A fitted model's guesses (not first-principles results)

manganese vanadium oxide MnV₃O₈ in C2, #5
functional: ML-r2SCAN+U
sound velocity v_T (shear mode): 2.23 km s⁻¹

Ni₈CoPt₇ intermetallic in P4/mmm, #123
functional: ML-r²SCAN
magnitude of the spin polarisation P at the Fermi energy: 64.9 %